Ag$_{2}$BeSiO$_{4}$ [Pca2$_{1}$] | ML-r2SCAN | estimated band gap 1.4 eV
BaCaCuSb$_{2}$Au [P4mm] | ML-r2SCAN | estimated band gap 0.0 eV